Estimated by a model fitted to DFT

| Crystal | Symmetry | System | Method | Result |
|---|---|---|---|---|
| HfO2 | - | P_O–V_O pair, q = +1, monoclinic | ML-predicted r2SCAN | migration energy 2.59 eV |
| SiC | F-43m | P atom at an interstitial site, q = +1, 3C | ML-estimated HSE06 | migration barrier 1.85 eV |
| BAs | F-43m | Ru migration by the interstitial mechanism, zinc-blende, charge +4 | surrogate r2SCAN | migration barrier 2.89 eV |
| Si3N4 | - | interstitial Se [0], β-phase | ML-estimated r2SCAN | migration barrier 0.31 eV |
| AlAs | - | -2 state of substitutional Br on the As sublattice diffusing with a As vacancy, zinc-blende | ML-estimated r2SCAN | kinetic barrier to long-range diffusion 2.83 eV |
| LiTaO3 | - | interstitial Ga atoms [+1], rhombohedral | ML-r2SCAN | migration enthalpy 1.02 eV |
| Sc2O3 | - | interstitially diffusing Co in charge state +1, bixbyite | ML-r2SCAN | migration enthalpy 1.3 eV |
| HfZrO4 | Pc | interstitial Cr diffusion, ordered ferroelectric, charge +2 | surrogate r2SCAN | migration enthalpy 2.23 eV |
| TiO2 | I41/amd | interstitial F atoms [-1], anatase | estimated r2SCAN | diffusion barrier 0.49 eV |
| ZrO2 | P21/c | Al atom at an interstitial site carrying total charge -1, monoclinic | surrogate r2SCAN | energy barrier for diffusion (excluding formation) 2.17 eV |
| tetragonal SrTiO3 | - | Al atom at an interstitial site, q = +3 | ML-r2SCAN | kinetic barrier to long-range diffusion 0.81 eV |
| ZnS | - | Li_Zn–V_Zn complex carrying total charge -3, zinc-blende | ML-estimated r2SCAN | hopping barrier for long-range diffusion 1.23 eV |
| GaAs | - | substitutional Br on the As sublattice diffusing with a As vacancy in charge state +3, zinc-blende | surrogate HSE06 | migration barrier 2.49 eV |
| La2O3 | P-3m1 | P_i^+1, hexagonal | surrogate r2SCAN | migration barrier 1.21 eV |
| C | - | +1 state of vacancy-assisted S on C sites (with V_C), diamond-cubic | estimated r2SCAN | migration barrier 7.99 eV |
| bulk 2H-MoS2 | - | +2 state of diffusing Ta interstitials | ML-estimated HSE06 | rate-limiting migration barrier 1.7 eV |